Estimates for ideal, clean interfaces

At the surrogate r²SCAN+rVV10 level, hexagonal MgB2(10-10) on top of cubic Ta(110) shows an interface separation energy of 5.72 J/m².

At the surrogate r²SCAN+rVV10 level, I-42d AgGaS2(110) on Cmcm BaCu4S3(010) shows an interface separation energy of 0.5 J/m².

At the surrogate r²SCAN+rVV10 level, cubic ScNiBi(110) on top of orthorhombic Rb2P3(111) shows an interface separation energy of 1.14 J/m².

According to surrogate r²SCAN+rVV10, hexagonal Nb2GaC(0001) on top of orthorhombic Nb5B6(010) has an interface separation energy of 4.55 J/m².

At the surrogate r²SCAN+rVV10 level, R-3 Mo3Te4(10-11) on Fm-3m ThN(110) shows an interface separation energy of 1.73 J/m².

At the surrogate r²SCAN+rVV10 level, Pm-3m ThRh3(111) on P63/mmc InGaO3(0001) (remark: this method failed a lab check: work of separation) shows an interface separation energy of 2.47 J/m².

According to surrogate r²SCAN+rVV10, cubic Ti3InN(110) on top of cubic TbAs(100) has an interface separation energy of 2.48 J/m².

At the surrogate r²SCAN+rVV10 level, orthorhombic LaRh(010) on top of tetragonal Co2B(101) shows an interface separation energy of 3.08 J/m².

According to surrogate r²SCAN+rVV10, orthorhombic CaAg(111) on top of orthorhombic PbCl2(101) (remark: this method failed a lab check: work of separation) has an interface separation energy of 1.3 J/m².

At the surrogate r²SCAN+rVV10 level, tetragonal Mn2Au(001) on top of cubic NaBr(100) (remark: this method failed a lab check: work of separation) shows an interface separation energy of 0.46 J/m².

According to surrogate r²SCAN+rVV10, the Cd(0001)–scheelite-structured SrMoO4(001) interface (remark: this method failed a lab check: a work of adhesion's change between two substrates) has a work of interfacial separation per unit area of 0.38 J/m².

According to surrogate r²SCAN+rVV10, P21/c Co2Al9(101) on I4/mmm TiH2(101) has an interface separation energy of 2.35 J/m².

At the surrogate r²SCAN+rVV10 level, hexagonal Ti(0001) on top of trigonal AlPO4(0001) (remark: this method failed a lab check: work of separation) shows an interface separation energy of 2.44 J/m².

According to surrogate r²SCAN+rVV10, hexagonal C(0001) on top of cubic LiBr(100) (remark: this method failed a lab check: work of separation) has an interface separation energy of 0.24 J/m².

According to surrogate r²SCAN+rVV10, cubic CoAl(110) on top of cubic Mg2Ge(110) (remark: this method failed a lab check: work of separation) has an interface separation energy of 2.14 J/m².

At the surrogate r²SCAN+rVV10 level, tetragonal MoSi2(101) on top of trigonal Ti2O(0001) shows an interface separation energy of 4.52 J/m².

At the surrogate r²SCAN+rVV10 level, Fd-3m YRh2(111) on P212121 ZnO2H2(001) (remark: this method failed a lab check: work of separation) shows an interface separation energy of 2.32 J/m².

At the surrogate r²SCAN+rVV10 level, rhombohedral CuInO2(01-12) on top of orthorhombic Zn2PN3(100) shows an interface separation energy of 0.9 J/m².

According to surrogate r²SCAN+rVV10, cubic Pb(111) on top of cubic BeS(111)A (remark: this method failed a lab check: work of separation) has an interface separation energy of 0.6 J/m².

According to surrogate r²SCAN+rVV10, Fm-3m Ag(111) on P-4m2 Ga2AsP(001) [zincblende (100)] (remark: this method failed a lab check: work of separation) has an interface separation energy of 1.23 J/m².

According to surrogate r²SCAN+rVV10, Cmc21 HfGeTe4(010) on Fm-3m SrCl2(110) has an interface separation energy of 0.16 J/m².

At the surrogate r²SCAN+rVV10 level, the La(111)–scheelite-structured HfGeO4(001) interface (remark: this method failed a lab check: a work of adhesion's change between two substrates) shows a work of interfacial separation per unit area of 2.97 J/m².

At the surrogate r²SCAN+rVV10 level, Pm-3m HoRh(110) on P42/mnm RuO2(110) shows an interface separation energy of 3.89 J/m².

According to surrogate r²SCAN+rVV10, trigonal SrMg2Sb2(0001) on top of monoclinic Ta2O5(100) has an interface separation energy of 0.75 J/m².